Neural-network predictions for known or invented materials (not calculations).

ML-r²SCAN+rVV10 predicts that BiCLa3Se (P21/m) has a reflectance (650 nm) of 33.5 %. ML-DFT (r2SCAN) predicts that CIn7 (I-4) has an interband ε2 (5 eV) of 2.56. ML-r²SCAN+rVV10 gives Ga13Rb2Sc3 (Amm2) a states at Fermi level of 0.325 per eV per atom. ML-DFT (r2SCAN) gives AsCMgS2Tm (P3m1) (remark: 4f moments left out) a net moment of 0.000 μB per atom.